Machine-learning estimates, not calculations

At the ML-estimated r2SCAN+rVV10 level, ilmenite-type CaSnO3(0001) deposited on ZnSnF6(01-12) shows an ideal work of separation of 0.68 J m⁻².
According to ML-estimated r2SCAN+rVV10, cubic LaAlO3(110) deposited on GdAlO3(100) has an ideal work of separation of 3.68 J m⁻².
At the ML-estimated r2SCAN+rVV10 level, the Bi(0001)–Ru-ended RuSi(111) (caesium chloride structure) interface (remark: this method has passed no lab check, and failed one on pairs that react) shows an ideal work of separation of 1.89 J m⁻².
At the ML-estimated r2SCAN+rVV10 level, NbP(001) deposited on WO3(001) (remark: this method failed a lab check: work of separation) shows an ideal work of separation of 1.9 J m⁻².